Machine-learning estimates, not calculations

When Pm-3m PdCu3(110) on Fm-3m CaF2(111) is calculated with surrogate r2SCAN+rVV10 (remark: this method failed a lab check: work of separation), the interfacial work of separation is 0.51 J m-2. When body-centered cubic Ta(110)/orthorhombic HfTe5(010) is calculated with surrogate r2SCAN+rVV10, the interfacial work of separation is 1.76 J m-2.